Rough figures, taken from calculations and perturbed at random.

Note that the approximate r2SCAN+rVV10 work of separation for Fm-3m Ir(100) on Im-3m Li(100) is 3.68 J/m².
The predicted work of separation for the ZrGe(001)/LaOF(101) interface (remark: this method failed a lab check: work of separation), using approximate r2SCAN+rVV10, is about 1.5 J/m².
As for the ZnGeN2(010)/cubic HfO2(110) interface, the work of separation with approximate r2SCAN+rVV10 comes out at about 1.9 J/m².
Approximate r2SCAN+rVV10 | the HoRh(110)/AlP(110) interface (remark: this method failed a lab check: work of separation) | work of separation | about 2.07 J/m²
Approximate r2SCAN+rVV10 work of separation for the LuVO4(100)/GaS(0001) interface: 0.15 J/m².
We consider P42/mnm MnO2(100) on C2/m Al2O3(100), for which the approximate r2SCAN+rVV10 work of separation is about 0.3 J/m².
